Learned estimates of DFT results for real and hypothetical materials (not first-principles results):

When Sc5Sn3 on β-Ga2O3(001) is calculated with ML-r2SCAN, the interface energy is -3.91 J/m².

We ran ML-r2SCAN on the NbAu₂/GaSb (100) interface and found that its interface energy is 0.94 J/m².

We ran ML-r2SCAN on the WRh₃/ZnS (110) interface and found that its interface energy is 1.48 J/m².

When BaSi on AlN(000-1) is calculated with ML-r2SCAN, the interface energy is 1.68 J/m².